Ca3HfIn3N8 in P312 by ML-r2SCAN meta-GGA → estimated E_gap 0.0 eV
CdSbAt in P21/m by ML-r2SCAN+rVV10 → estimated E_gap 0.7 eV
Ag3PtF8 in C222 by ML-r2SCAN+U → estimated E_gap 0.0 eV
Zr5CuAl2 in Pbam by ML-r2SCAN meta-GGA → estimated E_gap 0.0 eV
Se5H4S3N2 in Cmc21 by ML-r2SCAN+rVV10 → estimated E_gap 1.4 eV
Cu2 Mn3 P1 Se6 Te1 in #139 by ML-r2SCAN+rVV10 → estimated E_gap 0.0 eV
Y3TmSbPb2O10 in P42/mcm by ML-r2SCAN0 (remark: 4f levels left out) → estimated E_gap 3.1 eV
GaNbWO₆ (gallium niobium tungsten oxide) in #60 by ML-r2SCAN meta-GGA → estimated E_gap 0.6 eV